Task: estimate the ML-HSE result for Br substituting for Se in SrCa2Se3 (space group #164) (remark: further charges may be stable).
Answer: (+/0) charge transition level above the VBM 3.0 eV

Task: estimate the ML-r2SCAN+rVV10 result for glassy Ta-Ba-O (cation ratio Ta:Ba = 78:22) (remark: a learned potential made the glass).
Answer: ρ 7.2 g cm⁻³